Surrogate-model predictions

## Fm-3m Co2FeAl(100)/I4/mmm Sr2TiO4(001)
estimated r2SCAN+rVV10 results
remark: this method failed a lab check: work of separation
work of separation: 0.81 J m-2

## P63/mmc TaS2(0001)/P-3m1 CaMg2As2(0001)
estimated r2SCAN+rVV10 results
remark: this method failed a lab check: work of separation
work of separation: 0.83 J m-2

## Ta(110)/GeO2(101) (rutile type) stack
estimated r2SCAN+rVV10 results
remark: this method failed a lab check: a work of adhesion's change between two substrates
work of separation: 4.96 J m-2

## Pm-3m TiRu(110)/Fm-3m RbH(100)
estimated r2SCAN+rVV10 results
remark: this method failed a lab check: work of separation
work of separation: 1.18 J m-2